orthorhombic MgFeIr (Imma) / ML-r2SCAN / bulk elastic modulus: 150 GPa